{"compound": "ordered YHf0.5Zr0.5As2", "space_group": "P1", "method": "ML-DFT-r2SCAN", "interband part of Im ε(ω) at a photon energy of 3 eV": 10.9}
{"compound": "SrSiZnGe2", "space_group": "I-4m2", "method": "ML-DFT-r2SCAN", "interband part of Im ε(ω) at a photon energy of 3 eV": 21.8}
{"compound": "MnCoNi2Al2", "space_group": "P4/mmm", "method": "ML-DFT-r2SCAN", "interband part of Im ε(ω) at a photon energy of 3 eV": 11.4}
{"compound": "Ca2Hf2CBi2", "space_group": "I4/mmm", "method": "ML-DFT-r2SCAN", "interband part of Im ε(ω) at a photon energy of 3 eV": 12.9}